Neural-network predictions for possibly hypothetical materials.

Formula; Functional; Conduction band lineup (NaI measured from MoSe2) [eV]
Fm-3m NaI(110) on P63/mmc MoSe2(0001); ML-r2SCAN+rVV10 with HSE06 band edges; 2.38